strontium tin titanium oxide Sr$_3$SnTi$_2$O$_9$ [P$\bar{3}$m1] | ML-r2SCAN+U (remark: without LO-TO splitting) | highest Γ-point phonon frequency 843 cm⁻¹
amorphous Th58Al25Cu17 oxide | an ML model of a learned potential | density 4.83 g/cm3
cobalt gallium tantalum sulfide CoGaTaS$_5$ [P$\bar{3}$m1] | ML-r2SCAN+rVV10 | predicted band-gap energy 0.00 eV
amorphous La$_2$O$_3$-B$_2$O$_3$ (molar ratio 93:7) | ML-r2SCAN+rVV10 (remark: a learned potential made the glass) | modulus of elasticity 76 GPa
AlAs0.4375P0.5625/Ge on GaAs0.5625P0.4375(001) | ML-HSE06 + spin-orbit coupling (remark: this method failed a lab check) | conduction band offset ΔE$_c$ (positive if lower in AlAs$_{0.4375}$P$_{0.5625}$) 0.33 eV
intermetallic Sc$_2$Pt$_2$InAl$_3$ [Cm] | ML-r²SCAN (remark: without LO-TO splitting) | highest Γ-point phonon frequency 334 cm⁻¹
junction between In$_{0.1875}$Al$_{0.6875}$Ga$_{0.125}$N and Al$_{0.9375}$Ga$_{0.0625}$N, strained to GaN (10$\bar{1}$0) | ML-HSE06 + spin-orbit coupling (remark: this method failed a lab check) | valence band offset ΔE$_v$ (positive if lower in Al$_{0.9375}$Ga$_{0.0625}$N) 0.26 eV
Ga$_{12}$SbN$_{11}$ [P3m1] | ML-r²SCAN | r2SCAN high-frequency relative permittivity 6.63
RuFe$_2$Zn$_2$Nb$_2$Mn [I$\bar{4}$m2] | ML-r²SCAN | predicted band-gap energy 0.00 eV
strontium yttrium oxide SrYO$_3$ [Pnma], (010) face | ML-r²SCAN | surface formation energy 0.89 J/m²
beryllium aluminum chromium oxide BeAlCrO$_4$ [Pnma] | ML-r2SCAN+U+rVV10 | bulk modulus 232 GPa
KLiGeF6 [P312] | ML-r2SCAN+rVV10 | ΔH$_f$ -3.02 eV atom⁻¹
nickel zirconium oxide NiZrO$_3$ [P6$_3$/mcm] | ML-G0W0 with spin-orbit coupling | predicted band-gap energy 3.80 eV
Sn [I41/amd], dilute S solute | ML-r²SCAN | solution energy referenced to the solute's elemental chemical potential 0.02 eV
junction between GaAs$_{0.9375}$P$_{0.0625}$ and In$_{0.125}$Al$_{0.875}$As, strained to InP (001) | ML-HSE06 + spin-orbit coupling (remark: this method failed a lab check) | conduction band offset ΔE$_c$ (positive if lower in GaAs$_{0.9375}$P$_{0.0625}$) 0.45 eV
InAs/In0.5Al0.5As0.375P0.625 on InP(110) | ML-HSE06 + spin-orbit coupling (remark: this method failed a lab check) | conduction band offset ΔE$_c$ (positive if lower in InAs) 0.74 eV
SiB$_2$CS$_2$ [R$\bar{3}$m], substitutional Ga impurity at the Si site | ML-r2SCAN+rVV10 with HSE06 band edges (remark: further charges may be stable) | ε(0/−1) − E$_v$ 0.63 eV
Ag$_9$P$_5$H$_6$O$_{20}$ [C222$_1$] | ML-HSE | predicted band-gap energy 2.76 eV
Ge impurity in Cu at T = 450 K | ML-r²SCAN | grain boundary segregation free energy -0.40 eV
amorphous Si$_{0.43}$Y$_{0.29}$Al$_{0.28}$O$_{1.4}$N$_{0.21}$ | ML-r2SCAN with HSE06's shift (remark: a learned potential made the glass; this method failed a lab check) | predicted E$_{Tauc}$ 5.38 eV
LaAlO$_3$(11$\bar{2}$0) [R$\bar{3}$c] with a RbAgO(110) [I4/mmm] overlayer | ML-r2SCAN+rVV10 with HSE06 band edges | valence band offset ΔE$_v$ (positive if lower in LaAlO$_3$) 1.32 eV
1T-TaS$_2$/single-layer phosphorene contact | ML-r2SCAN+rVV10 | work of separation without relaxation 0.31 J/m²
lanthanum palladium indium oxide La$_2$PdInO$_6$ [P2$_1$/c] | ML-HSE | predicted band-gap energy 1.93 eV
rhodium germanide Rh$_2$Ge [Fm$\bar{3}$m], (110) face | ML-r²SCAN | WF 4.77 eV
amorphous SiO$_2$–Na$_2$O–SrO (59.3 mol% SiO$_2$, 16.3 mol% Na$_2$O, 24.4 mol% SrO) | ML-r2SCAN+rVV10 (remark: a learned potential made the glass) | density 2.96 g/cm3
amorphous Si12Sb17Se71 | an ML model of a learned potential | density 4.28 g/cm3
Sn$_3$TaO$_4$F$_3$ [R3] | ML-GW (G0W0 from r2SCAN) | predicted band-gap energy 5.00 eV
Hf impurity in Rh at T = 600 K | ML-r²SCAN | grain boundary segregation free energy -0.35 eV
junction between In$_{0.6875}$Al$_{0.1875}$Ga$_{0.125}$P and Zn$_{0.375}$Cd$_{0.625}$S$_{0.4375}$Se$_{0.5625}$, strained to AlP (001) | ML-HSE06 + spin-orbit coupling (remark: this method failed a lab check) | conduction band offset ΔE$_c$ (positive if lower in In$_{0.6875}$Al$_{0.1875}$Ga$_{0.125}$P) -0.47 eV
MoGeSb [P4/nmm], (001) surface | ML-RPBE | ΔE_H (RPBE) 0.05 eV
Fe$_6$Ga$_6$Sc$_{15}$NdLa$_9$ [P1] | ML-r²SCAN | elastic shear modulus 25.6 GPa
(012)-oriented intermetallic Ca$_3$Pd$_2$Zr$_9$ surface [Immm] | ML-r2SCAN+rVV10 | WF 3.29 eV